## TaCo2 (P6422, No. 181), (11-21) facet
an ML model of the study of adsorption in HSE06 (starting from r2SCAN's structures) results
ΔE_H* (HSE06): -0.95 eV

## ML h-BN contacted by NbC(100)
ML-r2SCAN+rVV10 with HSE06 band edges results
remark: this method failed a lab check
φBn: 2.13 eV

## La2(CN2)3 (C2/c), (11-1) surface
ML-r2SCAN meta-GGA results
surface energy σ: 0.53 J m⁻²

## AlCrSiO6 (P42nm, No. 102), at 300 K
ML-r2SCAN+U results
isotopically pure lattice thermal conductivity: 17.1 W m⁻¹ K⁻¹

## LaZn5Hg2 (Cm, No. 8)
ML-r2SCAN meta-GGA results
enthalpy of formation: -0.23 eV atom⁻¹

## Ti3Ge2Pb5O15 (P21/c, No. 14), (011) facet
ML-r2SCAN+rVV10 results
E_vac − E_VBM: 5.61 eV

## BaSm2PtO5 (P4/mbm, No. 127)
ML-r2SCAN meta-GGA results
conduction-band effective mass: 0.87 mₑ

## Mg2Be3(PO4)3(OLi)·6H2O (P63, No. 173)
ML-r2SCAN meta-GGA results
predicted energy gap: 6.28 eV

## a-Si23.6Sr9.9B5.1Mg4.3O33.1N24
ML-r2SCAN+rVV10 results
remark: a learned potential made the glass
elastic modulus: 93 GPa

## Ga7AlP8 (F-43m, No. 216), Al hopping between interstitial positions, ion charge: 3, path: the easiest
ML-HSE06 on a learned potential's paths results
migration barrier Em: 1.30 eV

## Zr2Rh3Re (R-3m, No. 166), (0001) facet
ML-r2SCAN meta-GGA results
surface energy σ: 2.41 J m⁻²

## PdCoO2(01-12) (R-3m)/C(110) (Fd-3m), lattice match 4
ML-r2SCAN+rVV10 with HSE06 band edges results
remark: this method failed a lab check
φBn: 3.90 eV

## LiFeO2 (P41212), neutral Li vacancy, Li-rich
ML-r2SCAN+U results
formation energy E_f: 4.89 eV

## Zr(SeO4)2 (P-3m1, No. 164)
ML-r2SCAN+rVV10 results
effective mass of a hole (m*h): 5.9 mₑ

## AgIn3I2Se2 (P-4m2, No. 115), (001) facet, from the bulk band edges
ML-HSE06 hybrid DFT results
E_vac − E_VBM: 5.57 eV

## KNbO3/Ba0.5Ca0.5HfO3 on KTaO3(001)
an ML model of a dielectric-dependent hybrid+SOC results
remark: this method failed a lab check
conduction band offset ΔEc (positive if lower in KNbO3): 2.74 eV